Predictions of a model fitted to DFT for materials that may not exist.

ML-DFT-r2SCAN predicts that the interface between Re$_{3}$Pb and a-Al$_{2}$O$_{3}$, with 7 O/nm² at the interface (remark: a learned potential made the glass; this method failed a lab check) has an effective work function of 5.17 eV.
ML-DFT-r2SCAN predicts that the interface between PtSi$_{3}$ and a-HfO$_{2}$, with 7 O/nm² at the interface (remark: a learned potential made the glass; this method failed a lab check) has an effective work function of 3.93 eV.
ML-DFT-r2SCAN gives the interface between crystalline AlMo and a-SiO$_{2}$ (remark: a learned potential made the glass; this method failed a lab check) an effective work function of 4.03 eV.
ML-DFT-r2SCAN gives the interface between crystalline Y and a-HfSiO$_{4}$, with 7 O/nm² at the interface (remark: a learned potential made the glass; this method failed a lab check) an effective work function of 3.62 eV.
ML-DFT-r2SCAN predicts that the interface between largely disordered CdAu and a-ZrO$_{2}$, with 4.5 O/nm² at the interface (remark: a learned potential made the glass; this method failed a lab check) has an effective work function of 5.34 eV.
ML-DFT-r2SCAN predicts that the interface between crystalline IrRu and a-ZrO$_{2}$ (remark: a learned potential made the glass; this method failed a lab check) has an effective work function of 4.76 eV.
ML-DFT-r2SCAN predicts that the interface between crystalline Zr$_{3}$HfN$_{4}$ and a-ZrO$_{2}$, with 2 O/nm² at the interface (remark: a learned potential made the glass; this method failed a lab check) has an effective work function of 3.57 eV.
ML-DFT-r2SCAN predicts that the interface between AuW and a-SiO$_{2}$ (remark: a learned potential made the glass; this method failed a lab check) has an effective work function of 4.42 eV.
ML-DFT-r2SCAN gives AlCd on amorphous HfSiO4 (remark: a learned potential made the glass; this method failed a lab check) an effective work function of 3.91 eV.
ML-DFT-r2SCAN gives the interface between largely disordered Ba$_{3}$Zr and a-Al$_{2}$O$_{3}$, with 2 O/nm² at the interface (remark: a learned potential made the glass; this method failed a lab check) an effective work function of 3.04 eV.
ML-DFT-r2SCAN gives Sc3Ga on amorphous HfO2 (remark: a learned potential made the glass; this method failed a lab check) an effective work function of 3.34 eV.
ML-DFT-r2SCAN gives the interface between Ag$_{3}$Re and a-SiO$_{2}$ (remark: a learned potential made the glass; this method failed a lab check) an effective work function of 3.96 eV.
ML-DFT-r2SCAN predicts that CoPd on amorphous SiO2 (remark: a learned potential made the glass; this method failed a lab check) has an effective work function of 4.58 eV.
ML-DFT-r2SCAN gives crystalline Lu3Mg on amorphous HfSiO4 with 7 O/nm² between them (remark: a learned potential made the glass; this method failed a lab check) an effective work function of 3.58 eV.
ML-DFT-r2SCAN gives the interface between crystalline Ir$_{3}$Al and a-HfO$_{2}$, with 4.5 O/nm² at the interface (remark: a learned potential made the glass; this method failed a lab check) an effective work function of 4.99 eV.
ML-DFT-r2SCAN predicts that the interface between crystalline RhTi and a-ZrO$_{2}$ (remark: a learned potential made the glass; this method failed a lab check) has an effective work function of 3.82 eV.
ML-DFT-r2SCAN gives the interface between crystalline Sn$_{3}$TiN$_{4}$ and a-Al$_{2}$O$_{3}$, with 4.5 O/nm² at the interface (remark: a learned potential made the glass; this method failed a lab check) an effective work function of 4.83 eV.
ML-DFT-r2SCAN predicts that crystalline Lu3Mg on amorphous HfO2 (remark: a learned potential made the glass; this method failed a lab check) has an effective work function of 3.36 eV.
ML-DFT-r2SCAN gives the interface between FeTc and a-HfO$_{2}$ (remark: a learned potential made the glass; this method failed a lab check) an effective work function of 4.15 eV.
ML-DFT-r2SCAN gives CaCd on amorphous HfSiO4 with 7 O/nm² between them (remark: a learned potential made the glass; this method failed a lab check) an effective work function of 3.92 eV.
ML-DFT-r2SCAN predicts that Pt3W on amorphous ZrO2 (remark: a learned potential made the glass; this method failed a lab check) has an effective work function of 4.72 eV.
ML-DFT-r2SCAN predicts that crystalline Ti3Os on amorphous HfO2 (remark: a learned potential made the glass; this method failed a lab check) has an effective work function of 3.74 eV.
ML-DFT-r2SCAN gives the interface between CaAu and a-HfSiO$_{4}$ (remark: a learned potential made the glass; this method failed a lab check) an effective work function of 3.73 eV.
ML-DFT-r2SCAN gives crystalline Ru3Ta on amorphous ZrO2 (remark: a learned potential made the glass; this method failed a lab check) an effective work function of 4.16 eV.